Estimated by a model fitted to DFT

cubic GaN(110) covered by orthorhombic BaPd(010) was studied in estimated r2SCAN+rVV10 (remark: this method failed a lab check: work of separation), where its work of separation equals 1.5 J/m^2.